Values estimated by a neural network for real and hypothetical materials

[ML-HSEsol] CuAlTe2 in I-42d (remark: without LO-TO splitting): highest phonon wavenumber at q = 0 (without LO–TO splitting) = 329 1/cm
[ML-DFT-PBEsol] Y2ZrS5 in Pnma (remark: without LO-TO splitting): highest phonon wavenumber at q = 0 (without LO–TO splitting) = 359 1/cm
[ML-r2SCAN+rVV10] PdSe2Br6 in P-1 (remark: without LO-TO splitting): highest phonon wavenumber at q = 0 (without LO–TO splitting) = 277 1/cm
[ML-r2SCAN+rVV10] K3BAs2 in P42/mnm (remark: without LO-TO splitting): highest phonon wavenumber at q = 0 (without LO–TO splitting) = 1019 1/cm